cubic Cs$_{2}$LaNpO$_{6}$ in No. 225 / ML-r2SCAN / formation energy -2.84 eV/atom
orthorhombic Li$_{5}$BO$_{4}$ in No. 61, lithium vacancy defect ($\mathrm{Vac_{Li}}$) / ML-HSE06 (remark: further charges may be stable) / (0/−) CTL above the VBM 0.99 eV